Surrogate-model predictions

Compound  Symmetry  Case  Theory  Remark  Result
w-aluminum nitride  -  P_{Al}-Si_{Al}  surrogate HSE06  -  binding energy (positive if they attract) (between neutral defects) 1.45 eV
cubic gallium arsenide  -  Se_{As}-V_{Ga}  ML-HSE06  -  binding energy (positive if they attract) (Fermi level at mid-gap) 1.39 eV
beta-Si3N4  P63/m  C on N's site next to Ca on Si's site  ML-estimated HSE06  -  binding energy (positive if they attract) (C_N(+1) + Ca_Si(+1) + h⁺ → C_N–Ca_Si(+3)) 2.55 eV
CaF2  Fm-3m  Al on Ca's site next to Al on Ca's site  ML-HSE06  -  binding energy (positive if they attract) (between neutral defects) 1.64 eV
hafnium oxide (HfO2)  Pca21, no. 29  Lu_{Hf}-Sc_{Hf}  ML-predicted HSE06  -  binding energy (positive if they attract) (Lu_Hf(+1) + Sc_Hf(+1) → Lu_Hf–Sc_Hf(+2)) 0.82 eV
h-BN  P63/mmc  F on N's site next to N on B's site  ML-predicted HSE06  shallow levels aren't counted  transition level above valence band (0/-1) 4.83 eV
wurtzite gallium nitride  -  C_{N}-La_{Ga}  surrogate HSE06  -  binding energy (positive if they attract) (between neutral defects) 0.41 eV
zinc blende indium phosphide  -  Sc_{In}-V_{In}  ML-predicted HSE06  -  binding energy (positive if they attract) (Fermi level at mid-gap) 0.09 eV
4H-silicon carbide  -  B_{Si}-Cr_{C}  estimated HSE06  -  binding energy (positive if they attract) (between neutral defects) 3.16 eV
tetragonal zirconia  -  Zr-vacancy-assisted migration of Zr-site In, charge state -5  estimated r²SCAN  -  migration barrier 2.75 eV
2H-MoS2  P63/mmc  Cu on Mo's site next to Sn on Mo's site  ML-estimated HSE06  -  binding energy (positive if they attract) (Cu_Mo(0) + Sn_Mo(-1) → Cu_Mo–Sn_Mo(-1)) 0.54 eV
rutile germanium dioxide  -  Sb_{i} migration, charge state +1  ML-predicted HSE06  -  migration barrier 0.89 eV
diamond cubic silicon  -  S_{Si}-Cu_{i}  ML-predicted HSE06  -  binding energy (positive if they attract) (S_Si(0) + Cu_i(0) → S_Si–Cu_i(0)) 1.14 eV
zinc blende ZnSe  F-43m, no. 216  C_{Se}-Re_{Zn}  estimated HSE06  shallow levels aren't counted  transition level above valence band (0/-1) 1.27 eV
bixbyite indium oxide  Ia-3, no. 206  Sc_{In}-C_{i}  estimated HSE06  -  binding energy (positive if they attract) (between neutral defects) 0.42 eV
Rh  Fm-3m  F migration by the vacancy mechanism, fcc, on Rh's site, paired with a vacancy of Rh  ML-r²SCAN  -  migration barrier 1.14 eV
diamond (carbon)  -  Si_{C}-Zn_{C}  surrogate HSE06  -  binding energy (positive if they attract) (Si_C(0) + Zn_C(+1) → Si_C–Zn_C(+1)) 1.15 eV
diamond-cubic germanium  -  Mn_{i} migration, charge state +1  ML-r²SCAN  -  migration barrier 0.34 eV
theta-alumina  -  Hf_{Al}-Te_{O}  ML-estimated HSE06  -  binding energy (positive if they attract) (Hf_Al(+1) + Te_O(+1) → Hf_Al–Te_O(+2)) -0.23 eV
zinc blende Si0.5Ge0.5  F-43m, no. 216  V_{Si}-Be_{i}, an ordered alloy  ML-HSE06  -  binding energy (positive if they attract) (v_Si(0) + Be_i(0) → v_Si–Be_i(0)) 2.12 eV
antiferrodistortive strontium titanate  -  Ge_{Ti}-Mn_{i}  ML-predicted HSE06  -  binding energy (positive if they attract) (Ge_Ti(0) + Mn_i(+4) → Ge_Ti–Mn_i(+4)) 0.2 eV
zircon-type hafnium silicate  -  Lu_{Hf}-Ni_{i}  surrogate HSE06  -  binding energy (positive if they attract) (Lu_Hf(-1) + Ni_i(+3) → Lu_Hf–Ni_i(+2)) 1.57 eV
HfZrO4  Pc  Re on Zr's site next to interstitial Co, an ordered alloy  ML-estimated HSE06  -  binding energy (positive if they attract) (Re_Zr(+1) + Co_i(+1) → Re_Zr–Co_i(+2)) 0.21 eV
wurtzite zinc oxide  P63mc, no. 186  Br_{O}-V_{Zn}  ML-HSE06  -  binding energy (positive if they attract) (Br_O(+1) + v_Zn(-1) → Br_O–v_Zn(0)) 1.97 eV